Crystal & Symmetry & Case & Method & Remark & Acceptor ionization energy (0/-) [eV] \\
\hline
In3PO4 & P63 & Mo on O's site & ML-DD-RSH-CAM & further charges may be stable & 0.66 \\
Bi₂Sc₂Te₃S₃ & #146 & sulfur monovacancy (V_S) & ML-r2SCAN with HSE06 band edges & further charges may be stable & 1.15 \\
Be₂Ge₂AsP₃ & #5 & oxygen dopant on an arsenic site (O_As) & ML-HSE06 & further charges may be stable & 0.86 \\
ZrBa₂Si₂O₈ & #100 & zirconium on the silicon site (Zr_Si) & ML-r2SCAN with HSE06 band edges & further charges may be stable & 5.87 \\
SrIn2S4 & Fddd & S vacancy & ML-HSE06 & further charges may be stable & 3.09 \\
Cu₂BiLaO₂Se₂ & #99 & nitrogen dopant on a selenium site (N_Se) & ML-DD-RSH-CAM & further charges may be stable & 0.64 \\
TlAtO3 & C2/c & N on O's site & ML-HSE06 & further charges may be stable & 1.14 \\
BeSe₂ & #15 & nitrogen dopant on a selenium site (N_Se) & ML-DD-RSH-CAM & further charges may be stable & 0.15 \\
GaZnON & #29 & carbon dopant on a nitrogen site (C_N) & ML-r2SCAN with HSE06 band edges & further charges may be stable & 1.45 \\
Mg4P6N12O & I-43m & N vacancy & ML-DD-RSH-CAM & further charges may be stable & 4.42 \\
Hf₂NaK₃S₆ & #12 & hafnium on the sodium site (Hf_Na) & ML-r2SCAN+rVV10 with HSE06 band edges & further charges may be stable & 3.11 \\
Mg3ZnO4 & Pm-3m & As on O's site & ML-HSE06 & further charges may be stable & 2.36 \\
NaLaAl4S8 & Fddd & Al on La's site & ML-r2SCAN with HSE06 band edges & further charges may be stable & 2.83 \\
Mn₂MgCa₂AsHN₂ & #63 & tellurium dopant on an arsenic site (Te_As) & ML-HSE06 & further charges may be stable & 1.61 \\
Ga₆In₆SO₁₇ & #15 & nitrogen dopant on an oxygen site (N_O) & ML-HSE06 & further charges may be stable & 1.34 \\
RhSbAs & #14 & carbon dopant on an arsenic site (C_As) & ML-r2SCAN with HSE06 band edges & further charges may be stable & 0.03 \\
SnCuTb₃S₇ & #173 & antimony dopant on a tin site (Sb_Sn) & ML-HSE06 & further charges may be stable; 4f levels left out & 1.46 \\
Tb₂PbTe₄ & #10 & silicon dopant on a tellurium site (Si_Te) & ML-r2SCAN with HSE06 band edges & further charges may be stable; 4f levels left out & 0.43 \\
AgBi3S2(PS4)2 & P1 & interstitial Ag & ML-DD-RSH-CAM & further charges may be stable & 1.98 \\
Sr6ZrO8 & Fm-3m & Nb on Zr's site & ML-r2SCAN with HSE06 band edges & further charges may be stable & 5.01 \\
BaGeSi₃O₉ & #188 & oxygen interstitial (Oᵢ) & ML-r2SCAN with HSE06 band edges & further charges may be stable & 2.97 \\
chalcopyrite CuBS₂ & - & iodine dopant on a sulfur site (I_S) & ML-HSE06 & further charges may be stable & 2.45 \\
Be₂ZnSe₃ & #9 & arsenic dopant on a selenium site (As_Se) & ML-HSE06 & further charges may be stable & 0.85 \\
ordered Sn₀.₅Ge₀.₅Te & #160 & nitrogen dopant on a tellurium site (N_Te) & ML-r2SCAN+rVV10 with HSE06 band edges & further charges may be stable & 0.01 \\
BiCuCaOSe₂ & #11 & chlorine dopant on an oxygen site (Cl_O) & ML-r2SCAN with HSE06 band edges & further charges may be stable & 1.51 \\
CdCN₂ & #166 & lithium dopant on a cadmium site (Li_Cd) & ML-DD-RSH-CAM & further charges may be stable & 0.51 \\
TmN & Fm-3m & interstitial N & ML-r2SCAN with HSE06 band edges & further charges may be stable; 4f levels left out & 0.79 \\
AlTaMg₂Ba₂O₈ & #14 & potassium dopant on a barium site (K_Ba) & ML-r2SCAN with HSE06 band edges & further charges may be stable & 1.19 \\
BeGeAs₂ & #122 & beryllium monovacancy (V_Be) & ML-r2SCAN with HSE06 band edges & further charges may be stable & 0.20 \\
ZnLi₂SiS₄ & #7 & lithium monovacancy (V_Li) & ML-DD-RSH-CAM & further charges may be stable & 1.21 \\
Rh2O3(II)-type Al₂O₃ & - & iron dopant on an aluminum site (Fe_Al) & ML-HSE06 & further charges may be stable & 4.05 \\
chalcopyrite SnMgSb₂ & - & copper dopant on a tin site (Cu_Sn) & ML-r2SCAN+rVV10 with HSE06 band edges & further charges may be stable & 0.11 \\